Estimates, from a fitted model

For each compound: ML-estimated band gap [eV]; ML-estimated thermal conductivity [W/(m K)]; ML-estimated melting point [kelvin]; ML-estimated energy of formation [eV/at.]; ML-estimated bulk modulus [gigapascals]
Hg1 Li2 Sn1 Te4: 0.69 1.12 838 -0.53 27.8
In2FeS3.98Se0.02: 1.4 2.21 1393 -0.68 57
La2Mg2V3AsO15: 3.2 2.41 1484 -2.80 92
Fe1.3Co0.7O3: 1.6 8.2 1698 -1.59 195
Dy1 O6 Sb1 Sr2: 4.0 2.70 2453 -3.03 145
Bi13 Cs9 S24: 1.3 0.56 1052 -0.72 25.7
Cs4Hg3Se2O11: 3.2 0.83 840 -1.17 28.9
Ag3 Bi1 In2 O7 Tl2: 2.2 1.07 1108 -1.02 74
K2Mo0.97Nd0.03O4: 4.6 1.65 1165 -2.24 29.7
La2 Se4 Zn1: 2.0 1.15 1617 -1.87 57
Fe1.98Cu0.02Mo3O8: 1.1 4.84 1561 -1.86 142
Tl2SiTe3: 0.8 0.428 752 -0.27 19.5
Zn0.96Co0.04In2Te4: 1.4 1.81 1076 -0.45 30.6
CsGa0.1In0.9Se2: 2.6 0.65 1077 -1.10 18.2
RbK2Sb0.4As0.6: 0.9 0.64 907 -0.50 15.7
H9 Na7 O21 Te3 Zn4: 3.6 1.55 942 -1.52 57
K1.2Rb0.8TeBr6: 2.1 0.424 858 -1.13 14.5
Ag2.91Cu0.09SeBr (Pm-3m): 1.0 0.270 876 -0.25 44.4
In6 Sn1 Te10 (P3221): 1.0 0.66 917 -0.40 23.9
Sr2ZnPb2Se6O: 1.4 0.55 1078 -1.15 39.8
Cr1 Te2 Tl1: 0.08 1.07 1106 -0.38 36.9
Ga1.14As0.86Se0.3: 1.4 11.1 1425 -0.50 67
Ge1 Li2 S2 Te1: 2.2 2.16 888 -0.89 34.3
Yb3CoGaS7: 1.6 1.38 1574 -1.62 70